At the ML-r²SCAN+rVV10 level, ordered Rb0.4Na0.6Br in C2/m, monoclinic shows a hole mass of 2.98 m_e.
At the ML-r²SCAN+rVV10 level, RbLaFeZr6Cl18 in P-31c shows a hole mass of 8.1 m_e.
At the ML-HSE06 with spin-orbit coupling where it matters, averaged at 300 K, over all directions level, CaBe3SiTe8 in P-1, triclinic shows a mean hole mass in HSE06 of 0.57 mₑ.
At the ML-r²SCAN+rVV10 level, ZrO(C2O4) in C2/c, monoclinic shows a hole mass of 2.63 m_e.
According to ML-r²SCAN+rVV10, C14H18ClNO2 in P-1, triclinic has a hole mass of 10.7 m_e.
At the ML-r²SCAN+rVV10 level, Bi4MnTe7 in C2/m, monoclinic shows a hole mass of 0.65 m_e.
According to ML-r2SCAN, ordered K1.75Li0.25Pb2O3 in P1, triclinic has a hole mass of 1.11 m_e.
According to ML-r2SCAN, UO2(SeO4) in P2_1/c, monoclinic has a hole mass of 6.5 m_e.
At the ML-r²SCAN+rVV10 level, Ra2SrCaBe2P4 in Fmmm shows a hole mass of 0.52 m_e.
At the ML-r²SCAN+rVV10 level, BrH5ClN6 in P2_1/c, monoclinic shows a hole mass of 7.0 m_e.
At the ML-r²SCAN+U level, Zn4CoO5 in P3m1, trigonal shows a hole mass of 4.7 m_e.
According to ML-r²SCAN+rVV10, C10H7Br3N2O in P-1, triclinic has a hole mass of 5.8 m_e.